Approximate values from a learned model for known or invented materials.

At the ML-r2SCAN, averaged at 300 K, over all directions level, Na3AlGa4Se9 in I4/mcm, tetragonal shows a mean hole mass of 1.2 mₑ.
According to ML-r2SCAN, KN3S3 in Fddd, orthorhombic has a hole mass of 4 m_e.
According to ML-r2SCAN+U, Tl2Ni3Cl8 in C2/m has a hole mass of 2.2 m_e.
According to ML-r2SCAN+rVV10, TlBaO2Br in P21/m, monoclinic has a hole mass of 3 m_e.
At the ML-r2SCAN level, MgTiF6 in Fm-3m shows a hole mass of 4 m_e.
At the ML-r2SCAN+U level, Ni2MnF6 in P42/mnm, tetragonal shows a hole mass of 7 m_e.
According to ML-r2SCAN+rVV10, C13H16N4Te5 in Cc, monoclinic has a hole mass of 2.5 m_e.
At the ML-r2SCAN level, CsPb(FeF4)Cl2 in P63, hexagonal shows a hole mass of 3 m_e.
At the ML-r2SCAN level, YAgF4 in Pnma shows a hole mass of 10 m_e.
According to ML-r2SCAN, MgBiF5 in C2/c, monoclinic has a hole mass of 2.6 m_e.
At the ML-r2SCAN level, Ge2SeCl2 in P321, trigonal shows a hole mass of 0.8 m_e.
According to ML-r2SCAN, RbHP2O6 in P21/c, monoclinic has a hole mass of 25 m_e.
At the ML-r2SCAN+rVV10 level, Tb2MgS4 in Fd-3m shows a hole mass of 1.2 m_e.
At the ML-r2SCAN level, Ra2NaReMo3O15 in Fm-3m shows a hole mass of 9 m_e.
According to ML-r2SCAN+rVV10, Ge12H16NiF2S8 in P-1, triclinic has a hole mass of 3.1 m_e.
According to ML-r2SCAN+rVV10, C7H6CuMo2N4O7 in P-1 has a hole mass of 17 m_e.
According to ML-r2SCAN+rVV10, Cs3K9Na4Ce8Se24 in P-4, tetragonal has a hole mass of 4 m_e.
At the ML-r2SCAN+U level, Mn5(SeO3)2(SeO4)(OH)4·2H2O in P21/m, monoclinic shows a hole mass of 17 m_e.
According to ML-r2SCAN+rVV10, Sr2SnGeF12 in Fd-3m, cubic has a hole mass of 13 m_e.
At the ML-r2SCAN level, Nd6Si4S17 in P-1, triclinic shows a hole mass of 4 m_e.
According to ML-r2SCAN, AgBi4Br13 in I-4, tetragonal has a hole mass of 6 m_e.
At the ML model of a calculation of effective masses (r2SCAN on HSE06's structure, without spin-orbit coupling) level, Li5Cd2Ge2AuS9 in P1, triclinic shows a mean hole mass of 1.8 mₑ.
According to ML-r2SCAN, GdAlH6 in R-3m, rhombohedral has a hole mass of 0.6 m_e.
At the ML-HSE06 with spin-orbit coupling where it matters, averaged at 300 K, over all directions level, LiAg2VS4 in Pmn21, orthorhombic shows a mean hole mass in HSE06 of 1.0 mₑ.
According to ML-r2SCAN, Pb8Y6OF32 in R-3 has a hole mass of 18 m_e.
According to ML-r2SCAN, averaged at 300 K, over all directions, BiCu16Mn8B7Se16S16 in P1, triclinic has a mean hole mass of 2.8 mₑ.
According to ML-r2SCAN, Ag2ZnSiTe4 in I-42m, tetragonal has a hole mass of 0.5 m_e.
According to ML-r2SCAN+U, LiInMoF6 in P1, triclinic has a hole mass of 3 m_e.
At the ML-r2SCAN+rVV10 level, Si12H36Br2P4Ce in I-42m, tetragonal shows a hole mass of 15 m_e.
At the ML-HSE06 with spin-orbit coupling where it matters, averaged at 300 K, over all directions level, Ga2SnSiN4 in Pc, monoclinic (carriers: holes) shows a mean hole mass in HSE06 of 0.9 mₑ.
According to ML-r2SCAN, Tb3CuSnS7 in P63 has a hole mass of 1.3 m_e.
According to ML-r2SCAN+rVV10, C10H13O11In in P-1, triclinic has a hole mass of 8 m_e.